We used a machine-learned model to estimate what the named method would give for every value below; these are not calculations or measurements. Some random noise has been added.

Our ML-estimated HSE06 estimate of the binding energy (positive if they attract) (between neutral defects) for Pd on Si's site next to interstitial Cu in ZrSiO4 (I41/amd) is about 6.6 eV.
With ML-estimated HSE06, the complex binding energy (neutral pair from neutral constituents, energy cost of separating the pair) for the C-Zn pair (C_{Si}–Zn_{i}) in hafnon (HfSiO4) is 2.1 eV.
In this work, the pair binding energy (neutral charge states, negative if unbound) for ML MoSe<sub>2</sub> containing an adsorbed scandium atom and silicon substituting for Mo as nearest neighbours at the ML-estimated HSE06 level is about 3.3 eV.
For the binding energy (positive if they attract) (between neutral defects) for Mo on Ca's site next to N on F's site in CaF2 (Fm-3m), the ML-estimated HSE06 value is about 8.8 eV.
For the binding energy (positive if they attract) (between neutral defects) for Re on Ce's site next to Sc on Ce's site in ceria (CeO2) (Fm-3m), the ML-estimated HSE06 value is about 1.5 eV.
With ML-estimated HSE06, the binding energy Eb for neutral pair from neutral constituents (positive if bound) for the F_O–Pdᵢ center in tetragonal tin monoxide is 0.9 eV.
The binding energy (positive if they attract) (between neutral defects) obtained with ML-estimated HSE06 for a complex of an Ag interstitial defect and As substituting for O (Ag(i)–As(O)) in HfZrO4 (Pc, #7, an ordered alloy) is 3.3 eV.
The ML-estimated HSE06 number for the binding energy (positive if they attract) (between neutral defects) of a selenium-site vacancy complexed with a zinc interstitial in 2H-tungsten(IV) selenide (P63/mmc) is about 2.46 eV.
In the ML-estimated HSE06 description of the Bi-Zn pair (Bi_Zr–Znᵢ) in monoclinic HZO (#7, long-range-ordered alloy), the complex binding energy (neutral pair from neutral constituents, positive if bound) is 2.03 eV.
The ML-estimated HSE06 prediction for the binding energy (positive if they attract) (between neutral defects) of a vacancy of Si next to Zn on Si's site in 4H-SiC (P63mc) is about 0.6 eV.
For the binding energy of the complex (positive = bound) for neutral pair from neutral constituents of the Al_In–Au_i pair in bixbyite In2O3 (No. 206), ML-estimated HSE06 yields 1.0 eV.
